Output of a DFT surrogate for known or invented materials (not first-principles results).

We ran ML-r2SCAN meta-GGA on the (110) surface of SeOF2 (Pca21) and found that its γ_surf is 0.13 J/m^2.